Estimates for ideal, clean interfaces

Formula; Theory; Remark; Work of separation per unit area [J/m2]
monoclinic HfTe3(001)/hexagonal Hf2S(0001); ML-predicted r²SCAN+rVV10; -; 2.53
hexagonal MoC(10-10)/CrB-type TaB(111); ML-predicted r²SCAN+rVV10; -; 5.01
anti-ThCr2Si2-type Gd2BiO2(101)/chalcopyrite CuInTe2(110); ML-predicted r²SCAN+rVV10; this method failed a lab check: work of separation; 0.76
Pnma SnS(100) on I4/mmm Dy2O2Te(103); ML-predicted r²SCAN+rVV10; -; 0.53
hexagonal LaZn5(10-10)/orthorhombic Ru4Si3(010); ML-predicted r²SCAN+rVV10; -; 2.78
fluorite-type PrH2(110)/orthorhombic InPO4(001); ML-predicted r²SCAN+rVV10; this method failed a lab check: work of separation; 2
monoclinic TiO(20-1)/tetragonal KN3(001); ML-predicted r²SCAN+rVV10; this method failed a lab check: work of separation; 1.08
cubic FeNi3(111)/cubic GeTe(111); ML-predicted r²SCAN+rVV10; this method failed a lab check: work of separation; 1.61
AlB2-type YSi2(10-10)/hexagonal Cr2AlC(0001); ML-predicted r²SCAN+rVV10; -; 3.91
rhombohedral Bi2Se3(0001)/monoclinic Ta2O5(100); ML-predicted r²SCAN+rVV10; -; 0.28
α-W(110)/cubic Cu3TaS4(110); ML-predicted r²SCAN+rVV10; this method failed a lab check: work of separation; 1.9
C40 NbGe2(10-11)/cubic CoSi2(111); ML-predicted r²SCAN+rVV10; -; 2.46
trigonal BaMg2Sb2(0001)/rhombohedral NaHF2(01-12); ML-predicted r²SCAN+rVV10; -; 0.62
cubic V3Sb(110)/monoclinic MgWO4(010); ML-predicted r²SCAN+rVV10; this method failed a lab check: work of separation; 1.97
antiperovskite Ti3AlC(100)/tetragonal SrS2(112); ML-predicted r²SCAN+rVV10; this method failed a lab check: work of separation; 2.62
P63/mmc Nb2GaC(0001) on Fm-3m NbC(100); ML-predicted r²SCAN+rVV10; -; 4.09
Pm-3n V3Sb(110) on P-4m2 AlInP2(112) [zincblende (110)]; ML-predicted r²SCAN+rVV10; this method failed a lab check: work of separation; 3.75
P42/mnm MnF2(100) on Pm-3m KMgF3(110); ML-predicted r²SCAN+rVV10; -; 0.95
B1 KI(100)/cubic CaO(100); ML-predicted r²SCAN+rVV10; -; 0.28
P-3m1 SrMg2As2(10-11) on P-3m1 BaMg2P2(10-11); ML-predicted r²SCAN+rVV10; -; 1.31
P3121 Te(10-10) on P63/mmc MoSe2(0001); ML-predicted r²SCAN+rVV10; -; 0.29
I4/mcm Ta2Ni(110) on P63/mmc SrCuAs(0001); ML-predicted r²SCAN+rVV10; this method failed a lab check: work of separation; 1.25
P63/mmc Ti2AlC(0001) on P6/mmm AlB2(0001); ML-predicted r²SCAN+rVV10; -; 7.16
Fm-3m MnSe(100) on Cmcm CaSO4(001); ML-predicted r²SCAN+rVV10; -; 0.38
cubic MgAu(110)/hexagonal CdS(11-20); ML-predicted r²SCAN+rVV10; this method failed a lab check: work of separation; 0.92
orthorhombic PdSi(111)/GaSe(0001) [P6_3/mmc]; ML-predicted r²SCAN+rVV10; this method failed a lab check: work of separation; 0.63
cubic InSb(111)A/orthorhombic Na2PtO2(010); ML-predicted r²SCAN+rVV10; -; 0.72
P63/mmc Os(0001) on Fm-3m TbN(100); ML-predicted r²SCAN+rVV10; this method failed a lab check: work of separation; 2.55
cubic TiN(100)/hexagonal ScB2(10-11); ML-predicted r²SCAN+rVV10; -; 2.01
Fddd TiGe2(010) on I4/mmm MoSi2(110); ML-predicted r²SCAN+rVV10; -; 2.52
perovskite CaSnO3(100)/orthorhombic YF3(010); ML-predicted r²SCAN+rVV10; -; 1.44
pyrite-type CuS2(100)/fcc Pd(110); ML-predicted r²SCAN+rVV10; -; 2.18